| crystal | symmetry | system | method | remark | result |
|---|---|---|---|---|---|
| CrPbO(BO3) | Pnma | - | ML-HSE06 | - | predicted energy band gap 3.5 eV |
| InP with an a-Sc0.6Ca0.4O1.3 overlayer | - | - | ML-r2SCAN with hybrid band edges | a learned potential made the glass; this method failed a lab check | conduction band offset (CBO, Sc0.6Ca0.4O1.3 minus InP) 2.6 eV |
| CsBeAlTe2Se | C2221 | (011) slab, from the bulk band edges | ML-r2SCAN+rVV10 | - | ionization potential 5.2 eV |
| Sc6Ta5Tc3N16 | Amm2 | (100) slab | ML-GGA-PBEsol | - | surface energy γ 2.4 J m-2 |
| Cs4CuPdTe4 | Ibam | - | ML-HSE06 | - | predicted energy band gap 0.2 eV |
| Nb4Fe | I4/m | (301) slab | ML-r²SCAN | - | surface energy γ 2.3 J m-2 |
| monolayer GeSe on Y(0001) | - | - | ML-r2SCAN+rVV10 with HSE06 band edges | this method failed a lab check | n-SBH 1.0 eV |
| Ti4BN2 | Cmcm | N diffusion via vacancies, path: the easiest | ML-r2SCAN on a learned potential's paths | - | migration barrier 3.4 eV |